Predictions of a model fitted to DFT for materials that may not exist (not first-principles results).

Task: estimate the ML-r²SCAN result for Hf2RhIrGe2 in Pmc21, orthorhombic.
Answer: ε_2 at 1 eV excluding the intraband (Drude) term 20.4

Q: What does ML-r²SCAN give for Sn2Rh9Ir in P4/mmm?
A: The ε_2 at 1 eV excluding the intraband (Drude) term is 75.

Task: estimate the ML-r²SCAN result for HfNbB2 in Amm2.
Answer: ε_2 at 1 eV excluding the intraband (Drude) term 13.7

Task: estimate the ML-r²SCAN result for TcIrSi in R3m, rhombohedral.
Answer: ε_2 at 1 eV excluding the intraband (Drude) term 30.1

Task: estimate the ML-r²SCAN result for Ca2MgIn3 in Fmmm, orthorhombic.
Answer: ε_2 at 1 eV excluding the intraband (Drude) term 29.8

Task: estimate the ML-r²SCAN result for Mg5RhGe4 in P4/mmm, tetragonal.
Answer: ε_2 at 1 eV excluding the intraband (Drude) term 27.1

Task: estimate the ML-r²SCAN result for Ti3Zn2Ru3Au in P-1, triclinic.
Answer: ε_2 at 1 eV excluding the intraband (Drude) term 28.4

Task: estimate the ML-r²SCAN result for Mg2Zr4CGe in P-3m1, trigonal.
Answer: ε_2 at 1 eV excluding the intraband (Drude) term 27.6

Task: estimate the ML-r²SCAN result for La2Ru5P4 in I4mm, tetragonal.
Answer: ε_2 at 1 eV excluding the intraband (Drude) term 24.0

Q: What does ML-r²SCAN give for LaMg4Ag5Ge2Rh in R-3m, rhombohedral?
A: The ε_2 at 1 eV excluding the intraband (Drude) term is 29.9.

Q: What does ML-r²SCAN give for BaAl2Cu5SiAu3 in P-1?
A: The ε_2 at 1 eV excluding the intraband (Drude) term is 40.7.

Q: What does ML-r²SCAN give for Ti6Be2Al3Zn4Sb3 in Cmmm, orthorhombic?
A: The ε_2 at 1 eV excluding the intraband (Drude) term is 32.9.